Surrogate-model predictions for possibly hypothetical materials (not first-principles results)

ML-r2SCAN+U gives AlBa2ScO6 (space group R3) a conduction-band effective mass of 1.86 mₑ.